Rb4InBr5 in I4, (110) surface, from the bulk band edges by ML-r2SCAN+rVV10 → ionisation energy 5.0 eV
MgNb₇V₇AsO₃₂ in P1, #1, (001) face, from the bulk band edges by ML-HSE → ionisation energy 6.7 eV
double perovskite Ba₂MgMoO₆, (100) face, from the bulk band edges by ML-HSE → ionisation energy 5.0 eV
RbAgF4 in I4/mcm, (001) surface, from the bulk band edges by ML-r²SCAN → ionisation energy 7.9 eV
monazite-type YPO₄, (010) face, from the bulk band edges by ML-HSE → ionisation energy 8.6 eV
BiSc3O6 in P21, (10-2) surface, from the bulk band edges by ML-r²SCAN → ionisation energy 5.3 eV
NiSb₄PtSe₄O₄ in Pba2, #32, (100) face, from the bulk band edges by ML-HSE → ionisation energy 5.4 eV
LuRhO3 in Pnma, (001) surface, from the bulk band edges by ML-r2SCAN+U → ionisation energy 5.0 eV